Approximate values: calculated results with some random noise added.

The approximate PBE0 result for the pair binding energy for V_Al (q = -2) + H_i (q = +1) -> (V_Al-H_i) (q = -1) (positive if bound) of a vacancy of Al next to interstitial H in wurtzite AlN (P63mc) (remark: v_Al can rearrange into a lower defect) is 4.29 eV.
Next is a defect pair of a Sn-for-Ga substitution and a Zn-for-Ga substitution in GaN, where approximate HSE06 puts the pair binding energy for neutral pair from neutral constituents (positive if bound) at 3.85 eV.
For Pnma Ca3SiO(110) deposited on Fddd BaAu2P4(011), the Ec(Ca3SiO) - Ec(BaAu2P4) at the approximate r2SCAN+rVV10 with HSE06 band edges level of theory is about 0.61 eV.
Our approximate HSE06 + spin-orbit coupling estimate of the Ec(GaAs0.875Sb0.125) - Ec(Ge) for the Ge/GaAs1−xSbx (x = 0.125) interface on a (110) Ge substrate (remark: this method failed a lab check: barrier for electrons) is about -0.01 eV.
Estimated Ec(Mo0.75W0.25Se2) - Ec(BiITe) for the MoxW1−xSe2 (x = 0.75)/BiITe vdW heterojunction (approximate r2SCAN+rVV10 with HSE06 band edges): 1.1 eV.
If approximate r2SCAN is used for O in place of As at the interface of In0.25Ga0.75As on GaAs(001) (0.78×10¹⁴ per cm²), the resulting energy of segregation to the interface from within GaAs is about -0.32 eV.
The approximate HSE06 prediction for the pair binding energy for neutral pair from neutral constituents (positive if bound) of a defect pair of a Ca-for-Zr substitution and a La-for-Zr substitution in monoclinic ZrO2 (P21/c, No. 14) (remark: the host may rearrange around Ca_Zr–La_Zr(0); the host may rearrange around Ca_Zr(0)) is 0.48 eV.
In approximate HSE06, the energy change on moving from the main interface site to an interstitial site in the bulk of silicon associated with an interstitial H atom at the GaP-on-Si(001) interface (1.69×10¹⁴ atoms/cm²) is 0.11 eV.
Entry for a defect pair of a Zn-for-In substitution and a Zn-for-In substitution in bixbyite In2O3 (Ia-3, No. 206): approximate r2SCAN E(-2/0) - E_VBM = about 0.99 eV.
If you need the E(-2/-1) - E_VBM for a defect pair of an In-for-Sn substitution and an In-for-Sn substitution in rutile SnO2 (P42/mnm, No. 136), approximate HSE06 gives about 1.55 eV.
Note on I4/mcm CoSn2(100) on top of Cmc21 SrBi2Ta2O9(110) (remark: this method failed a lab check: work of separation): work of separation W_sep with approximate r2SCAN+rVV10 is 0.6 J/m².
As for vacancy-mediated Si diffusion on the Hf sublattice in HfO2 (Pca21, No. 29, polar orthorhombic, charge state -4), the activation barrier for migration along the (0 1 0) plane (upper bound) with approximate r2SCAN comes out at 3.7 eV.
The approximate HSE06 result for the pair binding energy for neutral pair from neutral constituents (positive if bound) of a defect pair of a Ta-for-Hf substitution and an Y-for-Hf substitution in ordered Hf0.5Zr0.5O2 (Pc, No. 7, alloy with ordered site occupancy) is about 3.77 eV.
The predicted max. ETS over solute jumps for vacancy-mediated Nb diffusion on the Rh sublattice in Rh, using approximate r2SCAN, is about 1.63 eV.
